Surrogate-model predictions (not first-principles results)

[ML-HSE06] Ni₂Pd(PO₄)₂ in C2/m, No. 12, (20-1) slab, from the bulk band edges: VBM depth below vacuum = 7.93 eV
[ML-HSE06] Al2PBr3 in P21: predicted band-gap energy = 3.88 eV
[ML-r2SCAN] Sc4Cr2SbS9 in P321: mh = 1.78 m_e
[ML-r2SCAN] Ag₂MgGeSe₄ in Pmn2₁, No. 31: static dielectric constant = 9.5
[ML-r2SCAN] La₃S₄ in C2, No. 5: unscreened plasma frequency ωp from the r²SCAN functional = 1.94 eV
[ML-r2SCAN] Ti₁₂Co₁₄Ni in R-3m, No. 166: plasma frequency = 2.37 eV
[ML-HSE06] Zr₂Br₃Cl in Pmn2₁, No. 31: predicted band-gap energy = 0.95 eV
[ML-PBEsol] Zn₄WAs₄ in I4/m, No. 87, (210) slab: electron work function = 4.70 eV
[ML-HSE06] NbMoP₃O₁₃ in P-1, No. 2: static dielectric constant = 12.8
[ML-r2SCAN+U] Na₄CrO₄ in P-1, No. 2: CBM effective mass = 3.4 m_e
[ML-DD-r2SCANH with spin-orbit coupling] YAl₅Ti₃MoO₁₈ in P1, No. 1: predicted band-gap energy = 4.87 eV
[ML-HSE06] Zr₁₄PoTeO₃₂ in P1, No. 1: predicted band-gap energy = 3.19 eV
[ML-r2SCAN+rVV10] glassy SiAlTiOxNy (Si:Al:Ti = 65:19:16, O:N = 82:18) (remark: a learned potential made the glass): Young's modulus of elasticity = 105 GPa
[ML-r2SCAN with HSE06 band edges] cuprous tetrachloroaluminate in P-42c, No. 112, substitutional Te impurity at the Cl site (remark: further charges may be stable): (-/0) defect level above the top of the valence band = 2.33 eV
[ML-r2SCAN] Sc₈TcCu₂ in I4/mmm, No. 139, Sc_Cu–Cu_Sc double antisite, charge: 0: energy required to interchange two atoms on nearby lattice sites = 1.44 eV
[ML-r2SCAN] elemental chromium in Im-3m, No. 229, isolated Ga impurity: ΔH_sol (elemental solute reference) = -0.15 eV
[ML-r2SCAN] MgNiPt₆ in P4/mmm, No. 123: plasma frequency = 5.09 eV
[ML-r2SCAN] CaSiS3 in C2/c, (110) surface: surface energy = 0.35 J/m²
[ML-r2SCAN] zinc monoxide in Fm-3m, No. 225, (311) slab, from the bulk band edges: VBM depth below vacuum = 5.72 eV
[ML-r2SCAN with HSE06 band edges] barium difluoride in Pnma, No. 62, substitutional S impurity at the F site (remark: further charges may be stable): (-/0) defect level above the top of the valence band = 4.34 eV
[ML-r2SCAN+U] Ni2Mn(PO4)2 in P63/m: predicted band-gap energy = 3.27 eV
[ML-r2SCAN] melt-quenched amorphous Fe₇₇Si₁₈W₅ (remark: a learned potential made the glass): formation energy relative to the pure elements = 0.01 eV/atom
[ML-r2SCAN] amorphous W54H31Co15 at 1.862 g/cm³ (remark: a learned potential made the glass): zero-frequency dielectric constant = 15.7
[ML-r2SCANh] LaZnBiO in P4/nmm, No. 129: static dielectric constant = 26.7